Surrogate-model predictions

[estimated HSE06] monoclinic HfO2 (space group P21/c), C_O-Cu_Hf pair (remark: shallow levels aren't counted): 0/-1 charge-state transition energy above the VBM = 3.66 eV
[ML-estimated HSE06] HfZrO4 (space group Pc), C_Hf-Li_i complex, an ordered alloy (remark: shallow levels aren't counted): E(+1/-1) − E_VBM = 4.11 eV
[ML-HSE06] cubic BN, 1NN complex of one K atom in an interstitial position with an interstitial C atom (remark: shallow levels aren't counted): 0/-1 ionization level above the VBM = 3.72 eV
[ML-HSE06] wurtzite GaN, Li-on-Ga substitution directly beside a vacancy on the Ga sublattice (remark: shallow levels aren't counted): transition level for -1/-2 relative to the VBM = 1.89 eV
[ML-estimated HSE06] Si-I, interstitial Be paired with Te substituting for Si at nearest-neighbour distance (remark: shallow levels aren't counted): ε(+2/+1) referenced to the valence band edge = 0.81 eV
[surrogate HSE06] alpha-quartz SiO2, Li-on-Si substitution adjacent to an extra Li atom between lattice sites (remark: shallow levels aren't counted): -1/-2 level relative to the VBM = 3.83 eV